Estimated by a model fitted to DFT

estimated r2SCAN+rVV10 gives ScF3(100) with a Ba2ZrO4(001) overlayer a work of separation W_sep of 0.36 J/m².
estimated r2SCAN+rVV10 predicts that P4/mbm Hf3Ge2(110) on Fd-3m YNi2(110) has a work of separation W_sep of 4.05 J/m².
estimated r2SCAN+rVV10 gives P4mm BaTiO3(100) on Fm-3m Rb2S(111) a work of separation W_sep of 0.49 J/m².
estimated r2SCAN+rVV10 predicts that Pm-3m NdHg(100) on Cmce CoGe2(201) has a work of separation W_sep of 2.77 J/m².
estimated r2SCAN+rVV10 predicts that CaS(100) with a TaIr3(111) overlayer (remark: this method failed a lab check: work of separation) has a work of separation W_sep of 1.3 J/m².
estimated r2SCAN+rVV10 gives I4/mcm Ta2Ni(110) on Pm-3m BaNbO3(110) a work of separation W_sep of 2.78 J/m².
estimated r2SCAN+rVV10 predicts that Ba2PbO4(001) with a VNi3(101) overlayer (remark: this method failed a lab check: work of separation) has a work of separation W_sep of 3.18 J/m².
estimated r2SCAN+rVV10 gives LaGaO3(100) with an AlTi4N3(0001) overlayer (remark: this method failed a lab check: work of separation) a work of separation W_sep of 3.51 J/m².
estimated r2SCAN+rVV10 predicts that Si2N2O(110) with a Ti5Si3(10-10) overlayer (remark: this method failed a lab check: work of separation) has a work of separation W_sep of 2.9 J/m².
estimated r2SCAN+rVV10 gives UO3(110) with a RuS2(100) overlayer a work of separation W_sep of 0.94 J/m².
estimated r2SCAN+rVV10 predicts that AlP(110) with a Ca(100) overlayer (remark: this method failed a lab check: work of separation) has a work of separation W_sep of 1.4 J/m².
estimated r2SCAN+rVV10 gives Ag(111)/fluorite-type CeO2(110) (remark: this method failed a lab check: a work of adhesion's change between two substrates) a work of separation W_sep of 0.85 J/m².
estimated r2SCAN+rVV10 gives TaC(100) with a Nb5Si3(100) overlayer a work of separation W_sep of 3 J/m².
estimated r2SCAN+rVV10 predicts that Ca2SnO4(010) with a CuInSe2(101) overlayer has a work of separation W_sep of 0.8 J/m².
estimated r2SCAN+rVV10 gives TiNiSn(110) with a Ge3N4(10-10) overlayer a work of separation W_sep of 3.4 J/m².
estimated r2SCAN+rVV10 predicts that P-3m1 Ta2C(01-11) on Pm-3m ScPd3(111) has a work of separation W_sep of 3.41 J/m².
estimated r2SCAN+rVV10 predicts that NiMnSb(100) with a Th(111) overlayer has a work of separation W_sep of 3.15 J/m².
estimated r2SCAN+rVV10 gives Ag(110) with a Mo5Ge3(110) overlayer a work of separation W_sep of 2.38 J/m².
estimated r2SCAN+rVV10 gives Ni(111) on Ta2B(101) (CuAl2 structure) (remark: this method has passed no lab check, and failed one on pairs that react) a work of separation W_sep of 4.61 J/m².
estimated r2SCAN+rVV10 gives Cu2GeTe3(010) with an YGe(010) overlayer a work of separation W_sep of 1.43 J/m².
estimated r2SCAN+rVV10 gives CuBS2(110) with a LiF(100) overlayer a work of separation W_sep of 0.23 J/m².
estimated r2SCAN+rVV10 gives TiAl(101)/tugarinovite-type WO2(111) (remark: this method has passed no lab check, and failed one on pairs that react) a work of separation W_sep of 3 J/m².
estimated r2SCAN+rVV10 predicts that PbSe(100) with a MoP2(010) overlayer (remark: this method failed a lab check: work of separation) has a work of separation W_sep of 0.6 J/m².
estimated r2SCAN+rVV10 predicts that Pm-3m CuAu3(100) on P43212 ZnP2(001) (remark: this method failed a lab check: work of separation) has a work of separation W_sep of 1.57 J/m².
estimated r2SCAN+rVV10 predicts that ZnGeAs2(110) with a BaMoO3(110) overlayer (remark: this method failed a lab check: work of separation) has a work of separation W_sep of 1.1 J/m².
estimated r2SCAN+rVV10 gives Cu(111)/HfO2(110) (polar orthorhombic hafnia type) (remark: this method failed a lab check: a work of adhesion's change between two substrates) a work of separation W_sep of 1.36 J/m².
estimated r2SCAN+rVV10 predicts that CaHCl(001) with a GaAs(100) overlayer has a work of separation W_sep of 0.41 J/m².
estimated r2SCAN+rVV10 predicts that P42/n Nb3Si(100) on Pbca HfO2(010) (remark: this method failed a lab check: work of separation) has a work of separation W_sep of 2.8 J/m².
estimated r2SCAN+rVV10 predicts that I4/mmm WSi2(001) on Fm-3m Rb2Te(111) (remark: this method failed a lab check: work of separation) has a work of separation W_sep of 0.44 J/m².
estimated r2SCAN+rVV10 gives Co2B(110) with a CuAl2(110) overlayer a work of separation W_sep of 4.16 J/m².
estimated r2SCAN+rVV10 gives Ta2B(001) with a RuAl(100) overlayer a work of separation W_sep of 6.97 J/m².
estimated r2SCAN+rVV10 gives NiSb(0001) with a Co2FeAl(111) overlayer a work of separation W_sep of 4.94 J/m².